NbAl₈Zn₂ (space group C2/m) | ML-r²SCAN | unscreened plasma energy (minimum over polarisation directions) 3.9 eV
SrGe₄Si₂ (space group Cmmm) | ML-r²SCAN | unscreened plasma energy (minimum over polarisation directions) 2.4 eV
Sc2Pd3PtIn4 (space group P-4m2) | ML-r²SCAN | unscreened plasma energy (minimum over polarisation directions) 3.6 eV
La2PtAgSn2 (space group Pmc21) | ML-r²SCAN | unscreened plasma energy (minimum over polarisation directions) 2.0 eV
SrRh₃Zn₂ (space group P6/mmm) | ML-r²SCAN | unscreened plasma energy (minimum over polarisation directions) 3.4 eV
Zn₅Ga₂Si₂ (space group P-1) | ML-r²SCAN | unscreened plasma energy (minimum over polarisation directions) 5.0 eV
Tm₂Au₂In (space group P4/mbm) | ML-r²SCAN | unscreened plasma energy (minimum over polarisation directions) 3.3 eV
BaPdGaAl (space group I4mm) | ML-r²SCAN | unscreened plasma energy (minimum over polarisation directions) 2.9 eV
Nb6MoRh (space group I4/mmm) | ML-r²SCAN | unscreened plasma energy (minimum over polarisation directions) 4.8 eV
Ba₃CoRh₂ (space group Pmm2) | ML-r2SCAN+rVV10 | unscreened plasma energy (minimum over polarisation directions) 1.3 eV
CaGa₆Sn₄P₂Ru₂ (space group Imma) | ML-r²SCAN | unscreened plasma energy (minimum over polarisation directions) 2.0 eV
Nb5Mn6Al (space group Immm) | ML-r²SCAN | unscreened plasma energy (minimum over polarisation directions) 2.7 eV
Pt₂Cu₂Ge₃ (space group P-1) | ML-r²SCAN | unscreened plasma energy (minimum over polarisation directions) 4.4 eV
CuPd₅Sn (space group P4/mmm) | ML-r²SCAN | unscreened plasma energy (minimum over polarisation directions) 5.4 eV
SbMn2PtO8 (space group Cmmm) | ML-r2SCAN+U | unscreened plasma energy (minimum over polarisation directions) 1.2 eV
HoAl2As2 (space group I4/mmm) | ML-r²SCAN | unscreened plasma energy (minimum over polarisation directions) 2.8 eV
FeGa2Sn (space group P-421m) | ML-r²SCAN | unscreened plasma energy (minimum over polarisation directions) 2.0 eV
Sc₃Pd₁₂Ga (space group P4/mmm) | ML-r²SCAN | unscreened plasma energy (minimum over polarisation directions) 3.1 eV
YIr₄Si₂ (space group P4₂/mnm) | ML-r²SCAN | unscreened plasma energy (minimum over polarisation directions) 3.0 eV
Sc₂AuZr₂ (space group P4/mbm) | ML-r²SCAN | unscreened plasma energy (minimum over polarisation directions) 2.1 eV
LaTa₂₈Al₇Cr₄In₃Ge₂₁ (space group P-6m2) | ML-r²SCAN | unscreened plasma energy (minimum over polarisation directions) 1.1 eV
YNiAgIn5 (space group Imm2) | ML-r²SCAN | unscreened plasma energy (minimum over polarisation directions) 3.8 eV
Ca₂ZnGa₃Al₄ (space group P-4m2) | ML-r²SCAN | unscreened plasma energy (minimum over polarisation directions) 2.0 eV
Sc₄Ni₃Al (space group P4/mmm) | ML-r²SCAN | unscreened plasma energy (minimum over polarisation directions) 4.3 eV